In15H18O5S2 (C2) | ML-r2SCAN+rVV10 | predicted least direct gap 1.38 eV